Surrogate-model predictions

[surrogate r2SCAN+rVV10] NbTe2(20-1) grown on NdHg(111): ideal work of separation (W_sep) = 1.46 J m⁻²
[surrogate r2SCAN+rVV10] CoSi2(111) (fluorite structure) with a Pt(111) overlayer (remark: this method has passed no lab check, and failed one on pairs that react): separation work = 4.4 J m⁻²
[surrogate r2SCAN+rVV10] tetragonal MoO2(100) grown on WC(10-10): ideal work of separation (W_sep) = 1.73 J m⁻²
[surrogate r2SCAN+rVV10] Gd2BiO2(001) grown on TaP(103): ideal work of separation (W_sep) = 2.58 J m⁻²
[surrogate r2SCAN+rVV10] Sr-ended SrVO3(001) (cubic perovskite structure) with an Os(0001) overlayer (remark: this method has passed no lab check, and failed one on pairs that react): separation work = 1.25 J m⁻²
[surrogate r2SCAN+rVV10] Fd-3m ScNi2(110) on P6/mmm ZrB2(0001): ideal work of separation (W_sep) = 5.35 J m⁻²
[surrogate r2SCAN+rVV10] I4/mcm CuAl2(110) on P-3m1 Ge2Sb2Te5(0001) (remark: this method failed a lab check: work of separation): ideal work of separation (W_sep) = 0.63 J m⁻²
[surrogate r2SCAN+rVV10] TiAl(001) grown on Ag(110): ideal work of separation (W_sep) = 3.15 J m⁻²
[surrogate r2SCAN+rVV10] P63/mmc RhTe(10-11) on Pm-3m NbIr3(110): ideal work of separation (W_sep) = 3.71 J m⁻²
[surrogate r2SCAN+rVV10] HfN(100) grown on CaF2(111) (remark: this method failed a lab check: work of separation): ideal work of separation (W_sep) = 1.11 J m⁻²
[surrogate r2SCAN+rVV10] Tm2O2S(01-11) grown on Nb2O5(100): ideal work of separation (W_sep) = 1.11 J m⁻²
[surrogate r2SCAN+rVV10] PbI2(0001) grown on AlN(10-10): ideal work of separation (W_sep) = 0.35 J m⁻²
[surrogate r2SCAN+rVV10] HfGe2(010) grown on Nb2Se(100): ideal work of separation (W_sep) = 2.12 J m⁻²
[surrogate r2SCAN+rVV10] C2/m TaSb2(001) on P-1 CaGe2O5(10-1) (remark: this method failed a lab check: work of separation): ideal work of separation (W_sep) = 2.21 J m⁻²
[surrogate r2SCAN+rVV10] KLaTe2(10-14) grown on ZnSb2O6(100): ideal work of separation (W_sep) = 1.1 J m⁻²
[surrogate r2SCAN+rVV10] Al(111) grown on ZrSe2(0001) (remark: this method failed a lab check: work of separation): ideal work of separation (W_sep) = 0.55 J m⁻²